{"formula": "I-4 ZnAl2Te4(100)/P63mc PbI2(0001) [4H polytype] heterojunction", "xc": "ML-r2SCAN+rVV10 with HSE06 band edges", "valence offset (film less substrate) [eV]": 0.21}
{"formula": "P-3m1 PtS2(0001) on R-3m RbLaO2(10-11), fit 2", "xc": "ML-r2SCAN+rVV10 with HSE06 band edges", "valence offset (film less substrate) [eV]": 0.01}
{"formula": "C2/m Y2Si2O7(110)/P63mc CdBr2(0001) [4H polytype] heterojunction", "xc": "ML-r2SCAN+rVV10 with HSE06 band edges", "valence offset (film less substrate) [eV]": 0.32}
{"formula": "Fm-3m NaI(110)/R-3m TiY2Te4(0001) heterojunction", "xc": "ML-r2SCAN+rVV10 with HSE06 band edges", "valence offset (film less substrate) [eV]": -0.99}
{"formula": "P-4m2 AlGaAs2(112) [zincblende (110)]/P4mm SrTiO3(100) heterojunction", "xc": "ML-r2SCAN+rVV10 with HSE06 band edges", "valence offset (film less substrate) [eV]": 2.77}
{"formula": "Immm RbO(001)/Fd-3m Si(100) heterojunction", "xc": "ML-r2SCAN+rVV10 with HSE06 band edges", "valence offset (film less substrate) [eV]": -0.40}
{"formula": "C2/m SrBi2O4(100) on I41/amd Zn2NF(001)", "xc": "ML-r2SCAN+rVV10 with HSE06 band edges", "valence offset (film less substrate) [eV]": -1.10}
{"formula": "Ima2 Sr2In2O5(100) on R-3m NaHoS2(0001)", "xc": "ML-r2SCAN+rVV10 with HSE06 band edges", "remark": "4f levels left out", "valence offset (film less substrate) [eV]": 0.70}
{"formula": "Pm-3m LaAlO3(110)/P2/c YTaO4(001) heterojunction", "xc": "ML-r2SCAN+rVV10 with HSE06 band edges", "valence offset (film less substrate) [eV]": 0.53}
{"formula": "F-43m ScNiSb(110)/I41/amd GdVO4(110) heterojunction", "xc": "ML-r2SCAN+rVV10 with HSE06 band edges", "remark": "4f levels left out", "valence offset (film less substrate) [eV]": 4.01}
{"formula": "Aea2 Si2CN4(100)/Fd-3m CoAl2O4(110) heterojunction", "xc": "ML-r2SCAN+rVV10 with HSE06 band edges", "valence offset (film less substrate) [eV]": -0.44}
{"formula": "I41/amd TiO2(112)/P41212 SiO2(001) heterojunction", "xc": "ML-r2SCAN+rVV10 with HSE06 band edges", "valence offset (film less substrate) [eV]": 0.68}
{"formula": "Fm-3m CaO(100) on P-4m2 CdZnTe2(100) [zincblende (110)]", "xc": "ML-r2SCAN+rVV10 with HSE06 band edges", "valence offset (film less substrate) [eV]": -1.38}
{"formula": "I4/mmm Bi2O2Se(112)/F-43m CdSe(110) heterojunction", "xc": "ML-r2SCAN+rVV10 with HSE06 band edges", "valence offset (film less substrate) [eV]": -0.08}
{"formula": "Cc Cu2GeS3(010)/F-43m CuBr(100) heterojunction", "xc": "ML-r2SCAN+rVV10 with HSE06 band edges", "valence offset (film less substrate) [eV]": 0.19}
{"formula": "F-43m ZrCoBi(110) on Pnma CaSc2O4(001)", "xc": "ML-r2SCAN+rVV10 with HSE06 band edges", "valence offset (film less substrate) [eV]": 3.24}
{"formula": "Pnma NaMgF3(010)/Fd-3m La(100) heterojunction, coincidence cell 2", "xc": "ML-r2SCAN+rVV10 with HSE06 band edges", "valence offset (film less substrate) [eV]": -6.70}
{"formula": "P63mc CdS(11-20)/P-4m2 AlInAs2(112) [zincblende (110)] heterojunction, coincidence cell 2", "xc": "ML-r2SCAN+rVV10 with HSE06 band edges", "valence offset (film less substrate) [eV]": -1.29}
{"formula": "I-42d CuInS2(101)/P63/mmc MoS2(0001) heterojunction", "xc": "ML-r2SCAN+rVV10 with HSE06 band edges", "valence offset (film less substrate) [eV]": -0.04}
{"formula": "Fm-3m RbCl(110) on F-43m CdSe(110)", "xc": "ML-r2SCAN+rVV10 with HSE06 band edges", "valence offset (film less substrate) [eV]": -2.39}
{"formula": "Pna21 ZnCl2(010)/Fd-3m ZnAl2S4(110) heterojunction, coincidence cell 2", "xc": "ML-r2SCAN+rVV10 with HSE06 band edges", "valence offset (film less substrate) [eV]": -1.40}
{"formula": "Fm-3m KCl(110) on Imm2 SrSi6N8(010)", "xc": "ML-r2SCAN+rVV10 with HSE06 band edges", "valence offset (film less substrate) [eV]": -2.37}
{"formula": "P63/m Si3N4(0001)/P-3m1 BaMg2Sb2(0001) heterojunction", "xc": "ML-r2SCAN+rVV10 with HSE06 band edges", "valence offset (film less substrate) [eV]": -1.26}
{"formula": "F-43m AlP(100)/P63/mmc MoSe2(0001) heterojunction", "xc": "ML-r2SCAN+rVV10 with HSE06 band edges", "valence offset (film less substrate) [eV]": 0.06}
{"formula": "I41/amd HfSiO4(100)/C2/m Ga2O3(100) heterojunction", "xc": "ML-r2SCAN+rVV10 with HSE06 band edges", "valence offset (film less substrate) [eV]": -0.76}
{"formula": "Fm-3m Na2O(110)/Pnma YF3(010) heterojunction", "xc": "ML-r2SCAN+rVV10 with HSE06 band edges", "valence offset (film less substrate) [eV]": 4.19}
{"formula": "P42/mnm SnO2(110)/Pnnm InS(010) heterojunction", "xc": "ML-r2SCAN+rVV10 with HSE06 band edges", "valence offset (film less substrate) [eV]": -2.29}
{"formula": "R-3m BaGeF6(10-10)/Fm-3m ZrO2(110) heterojunction", "xc": "ML-r2SCAN+rVV10 with HSE06 band edges", "valence offset (film less substrate) [eV]": -3.91}
{"formula": "I-42d CuAlSe2(110)/Fm-3m Li2O(111) heterojunction", "xc": "ML-r2SCAN+rVV10 with HSE06 band edges", "valence offset (film less substrate) [eV]": 0.66}
{"formula": "I4/mcm KN3(112)/Cmc21 SrBi2Ta2O9(100) heterojunction", "xc": "ML-r2SCAN+rVV10 with HSE06 band edges", "valence offset (film less substrate) [eV]": 0.85}
{"formula": "P3121 GaAsO4(0001) on R-3c Ga2O3(10-11), fit 2", "xc": "ML-r2SCAN+rVV10 with HSE06 band edges", "valence offset (film less substrate) [eV]": -0.43}
{"formula": "Fm-3m LiBr(110) on R-3m CaCN2(01-12)", "xc": "ML-r2SCAN+rVV10 with HSE06 band edges", "valence offset (film less substrate) [eV]": -0.85}